Estimates for ideal, clean interfaces

Ir(001) on LaPO4(001) (monazite structure) by surrogate r2SCAN+rVV10 (remark: this method failed a lab check: a work of adhesion's change between two substrates) → W$_{sep}$ 0.94 J/m^2
orthorhombic CaSc$_2$O$_4$(100) grown on hexagonal MoTe$_2$(0001) by surrogate r2SCAN+rVV10 → W$_{sep}$ 0.37 J/m^2
cubic Cu(110) grown on SiO$_2$(100) [I$\bar{4}$2d] by surrogate r2SCAN+rVV10 (remark: this method failed a lab check: work of separation) → W$_{sep}$ 1.95 J/m^2
orthorhombic TaIrTe$_4$(001) grown on tetragonal PbTiO$_3$(100) by surrogate r2SCAN+rVV10 (remark: this method failed a lab check: work of separation) → W$_{sep}$ 0.41 J/m^2
P4/mbm Nb3Si2(111) on P4/mmm TiAl(101) by surrogate r2SCAN+rVV10 → W$_{sep}$ 3.68 J/m^2
hexagonal Co(10$\bar{1}$1) grown on cubic MgAu(110) by surrogate r2SCAN+rVV10 → W$_{sep}$ 2.89 J/m^2
cubic YZn(110) grown on orthorhombic Pt$_2$Ge$_3$(201) by surrogate r2SCAN+rVV10 → W$_{sep}$ 2.77 J/m^2
rhombohedral Sb$_2$Te$_2$Se(0001) grown on hexagonal MnTe(0001) by surrogate r2SCAN+rVV10 → W$_{sep}$ 0.32 J/m^2